These calculated values have been blurred a little, so none is exact

[approximate HSE06] m-HfO2, hydrogen–vacancy complex (H_i–Vac_O) (remark: at or just beyond a band edge in HSE06): transition level below conduction band (-2/-3) = -0.01 eV
[approximate HSE06] m-ZrO2, silicon–gallium complex (Si_Zr–Ga_Zr) (remark: the host may rearrange around Ga_Zr–Si_Zr(+1)): transition level below conduction band (+1/0) = 4.46 eV
[approximate HSE06] alpha-Al2O3 [R-3c], F on O's site next to a vacancy of Al (remark: F_O–v_Al(+3) can rearrange into a lower defect; the host may rearrange around F_O–v_Al(+3); the host may rearrange around F_O–v_Al(+2)): transition level below conduction band (+3/+2) = 7.99 eV
[approximate HSE06] low quartz (SiO2), oxygen self-interstitial (O_i): transition level below conduction band (-1/-2) = 2.97 eV